Estimated by a model fitted to DFT

ML-estimated HSE06 predicts that La on the Ti site next to a Co interstitial in rutile TiO2 (P42/mnm) (remark: shallow levels aren't counted) has a 0/-1 thermodynamic level (from VBM) of 3.08 eV. ML-predicted HSE06 gives one As atom in place of a host B atom next to interstitial Cu in zinc-blende BAs a binding energy (positive if they attract) (Fermi level at the valence band's top) of -0.88 eV. surrogate HSE06 gives Cu on Zr's site next to interstitial Mn in Hf0.5Zr0.5O2 in hafnia's polar orthorhombic form, with Hf and Zr in alternate (001) planes a binding energy of the complex formed via Cu_Zr(-3) + Mn_i(+1) → Cu_Zr–Mn_i(-2) of 1.71 eV. ML-HSE06 gives the nearest-neighbour configuration of one C atom in place of a host O atom and a single S atom replacing O in quartz-type GeO2 a binding energy of the neutral pair of 0.99 eV. ML-HSE06 gives an extra Cl atom between lattice sites adjacent to Sc at a site normally held by Mg in rock-salt MgO (remark: shallow levels aren't counted) a transition level below conduction band (+1/0) of 2.83 eV. ML-HSE06 predicts that the +2 state of interstitially diffusing Cd in Al2O3 (corundum) has a migration barrier of 2.14 eV. estimated r2SCAN gives the 0 state of Pt in interstitial configuration in ZrSiO4 (zircon-type) a migration barrier of 0.58 eV. ML-HSE06 predicts that the H interstitial adjacent to a vacancy left by a missing O atom in alpha-quartz SiO2 (remark: shallow levels aren't counted) has a (0/-1) level measured from the valence band maximum of 5.58 eV.